Approximate values: calculated results with some random noise added.

The approximate r2SCAN (Ansatz, on a learned potential's structure, mesh ang: 32) result for the GB segregation energy E_seg per defect of a Σ3(111) grain boundary in Cu with its roomy atom taken out and S for its tight atom, in a 3-fold cell is about -0.06 eV.
Next is Pd migration by the vacancy mechanism in Ir (Fm-3m, fcc, on Ir's site, paired with a vacancy of Ir), where approximate r²SCAN puts the migration barrier for 3D percolation at about 2.91 eV.
This section concerns H as an interstitial at the interface of Si0.5Ge0.5 on Si(001) (1.69×10¹⁴ per cm²) (remark: the alloy is an ordered stand-in), whose segregation energy from bulk Si in approximate HSE06 is about -0.02 eV.
Turning to the complex formed by a substitutional Ga impurity at the Mg site and a substitutional N impurity at the O site in rock-salt MgO, the approximate HSE06 Eb (EF at the CBM, > 0 is attractive) amounts to 0.0 eV.
